crystal & functional & ΔE_v (film relative to the substrate) [eV] \\
\hline
Fm-3m NaCl(100) on I4/mmm Sr2TiO4(001), fit 2 & ML-r2SCAN+rVV10 with HSE06 band edges & -1.89 \\
BiGaO₃(100)/K₃OI(100), coincidence cell 2 & ML-r2SCAN+rVV10 with HSE06 band edges & -0.77 \\